Predictions of a model fitted to DFT (not first-principles results)

C10H10N8Rh [P-1, triclinic] / ML-r²SCAN+rVV10 / formation energy: 0.07 eV atom⁻¹
Fe4MoPd15Pt12 [P6/mmm, hexagonal] / ML-r2SCAN / B0: 214 GPa
KBaF3 [Pnma, orthorhombic] / ML-r2SCAN (remark: without LO-TO splitting) / top zone-centre optical mode: 345 cm-1
Fe3Ti(PO4)6 [R3, rhombohedral], (10-11) surface plane / ML-r2SCAN / HCOO adsorption energy using the regularized-restored SCAN (r²SCAN) functional: -1.01 eV
double-layer TaNiTe5 / ML-r²SCAN+rVV10 (remark: this method failed a lab check) / work of separation W_sep: 0.347 J/m²
Ba2Pd6ZnBi [R-3m, rhombohedral] / ML-r2SCAN / ħω_p: 2.24 eV
CsHoSb2Se5 [P21, monoclinic], As on the Se site (As_Se) / ML-HSE06 (remark: further charges may be stable; 4f levels left out) / (0/1−) CTL above the VBM: 0.42 eV
AlInN2(100) (Pmc21) [wurtzite (11-20)]/Bi2S3(100) (Pnma) heterointerface / ML-r²SCAN+rVV10 with HSE06 band edges / valence band offset Ev(film) − Ev(substrate): -0.14 eV